Approximate values from a learned model for known or invented materials (not first-principles results)

Formula	Symmetry	Functional	Estimated electronic band gap [eV]
O5 S2 Zn3 Zr2	Cmc2$_{1}$, no. 36	ML-HSE06	3.63
In1 Mg9 N15 P3 Sc3	P2, no. 3	ML-G0W0 with spin-orbit coupling	3.57
Al2 O8 P1 V1	C2, no. 5	ML-DD-r2SCANH	8.10
C$_{10}$H$_{6}$O$_{2}$S$_{2}$	P2$_{1}$/c, no. 14	ML-HSE06	2.91
Ca1 O32 Pb7 Ti12	Cm, no. 8	ML-HSE06+D3	3.11
Na3 S6 Sc2 Tl1	P-3m1, no. 164	ML-HSE06	1.81
Mn1 O6 V3	R3, no. 146	ML-HSE06	1.70
F12 K2 Na2 Si1 Ti1	P1, no. 1	ML-HSE06	6.64
In1 Mg1 O6 Sb1	P-42$_{1}$m, no. 113	ML-HSE06	2.36
Ge1 Sc1 Se3	R-3, no. 148	ML-HSE06+D3	1.76
BiHfSbO6	R3	ML-DD-r2SCANH with spin-orbit coupling	4.36
NpTcNi2Ge2Pt2O16	P212121	ML-HSE06	1.80
Rb3SeP2	P-62m	ML-GW (G0W0 from HSE06)	2.24
ordered MoTe$_{0.5}$SeS$_{0.5}$	P3m1, no. 156	ML-HSE06	0.06
Bi1 Cr1 O8 P2	P-3m1, no. 164	ML-HSE06	4.69
C11H21NO7	P21	ML-HSE06	6.46